Estimates from a network trained on simulations for possibly hypothetical materials:

ML-HSE gives the (130) LiAl3SnSb2 surface (space group No. 44) (from the bulk band edges) an ionization potential of 4.78 eV.
ML-HSE predicts that the (110) surface of In2Se2S (space group I41md) (from the bulk band edges) has an ionization potential of 6.31 eV.
ML-r²SCAN gives the (20-1) Rb2Ti4O9 surface (space group No. 12) (from the bulk band edges) an ionization potential of 5.29 eV.
ML-HSE gives the (11-1) surface of CoTiAs2O6 (space group C2/c) (from the bulk band edges) an ionization potential of 6.59 eV.
ML-HSE gives the (310) Ba4Ga2ON4 surface (space group No. 64) (from the bulk band edges) an ionization potential of 2.54 eV.
ML-r²SCAN gives the (100) surface of Cu2HgSiO2Se2 (space group C2) (from the bulk band edges) an ionization potential of 4.81 eV.
ML-r²SCAN predicts that the (112) ZnNi3SeO3 surface (space group No. 3) (from the bulk band edges) has an ionization potential of 5.26 eV.
ML-HSE gives the (103) Cs4SiTe4 surface (space group No. 111) (from the bulk band edges) an ionization potential of 3.61 eV.